Machine-learning estimates for real and hypothetical materials (not calculations)

ML-r2SCAN+rVV10 with HSE06 band edges run on AgMg(110) on a NaTaO3(001) substrate finished: n-SBH = 0.0 eV